Estimates, from a fitted model

# ML-estimated lattice parameter c [Å]
hexagonal Hf₃C₂Ge (P6₃/mmc, No. 194): 16.8
tetragonal Lu₀.₇Gd₀.₃VO₄ (I4₁/amd, No. 141): 6.4
I4/mmm PrNi2B2O: 8.9
tetragonal Co₂RbK₂F₇ (I4/mmm, No. 139): 12.9
tetragonal ordered Hf₀.₅Zr₀.₅GeS₄ (I4̄m2, No. 119): 9.4
trigonal DyNi₃O₆H₆Cl₃ (P3̄m1, No. 164): 7.6
P4/mmm CeGa5Co: 6.6
tetragonal SnNi₈ (I4/mmm, No. 139): 4.27
tetragonal BiMgSrF (P4/nmm, No. 129): 9.9
P6/mmm ScN6In6: 9.3
hexagonal ordered K₀.₅Cs₁.₅WO₄ (P6₃mc, No. 186): 10.1
tetragonal CoOs₄GeB₂ (I4/mcm, No. 140): 6.5
tetragonal CoLuSb₅ (P4/mmm, No. 123): 8.8
rhombohedral Ga₀.₂₃Eu₁.₇₇Te₀.₅Se₂.₅ (R3̄m, No. 166): 12.2
P4/mbm Mn2.66Rh4.7Pd0.3B2: 3.31
trigonal Al₃Li₉As₈O₂₉ (P3̄c1, No. 165): 10.7
P42nm GaAsRuSe6: 8.8
tetragonal PrRh₁.₅Ru₀.₅Si₂ (I4/mmm, No. 139): 11.3
hexagonal Cr₂Ca₆S₁₀ (P6̄2c, No. 190): 11.7
P-6 Sm2In3Pt9P7: 5.3
R-3m Mg0.0192Bi1.8959Te2.979Pb0.106: 41.6
tetragonal CoLiAs (P4/nmm, No. 129): 6.4
hexagonal Pd₆CaSr₅Se₆ (P6₃/mmc, No. 194): 9.3
tetragonal AuSn₂Sm (P4/nmm, No. 129): 8.8
rhombohedral Co₃Si₂SeS (R3̄m, No. 166): 12.9
P6/mmm PtGaNi4: 4.73
tetragonal SmP₂Rh (P4/nmm, No. 129): 9.5
tetragonal CuBH₄BrO₄ (P4/n, No. 85): 5.5
trigonal In₂ZnNiLa (P3̄m1, No. 164): 7.5
P42/mnm NaZnCrF6: 8.1
P4/nmm CuGdOP: 9.5
trigonal La₁.₉₉Ca₀.₀₁O₂S (P3̄m1, No. 164): 7.1